Surrogate-model predictions

* Pm-3m SrZrO3(110) on P63/mmc SrCuAs(10-12): ML-estimated r2SCAN+rVV10 work of separation 1.35 J/m²
* Im-3 CoSb3(110) on R-3m RbSmS2(10-14): ML-estimated r2SCAN+rVV10 work of separation 0.83 J/m²
* P63/mmc Tm(10-11) on Pm-3m CsBr(100): ML-estimated r2SCAN+rVV10 (remark: this method failed a lab check: work of separation) work of separation 0.62 J/m²
* P63/mmc Hf3Al3C5(0001) on F-43m AlP(111)A: ML-estimated r2SCAN+rVV10 (remark: this method failed a lab check: work of separation) work of separation 1.66 J/m²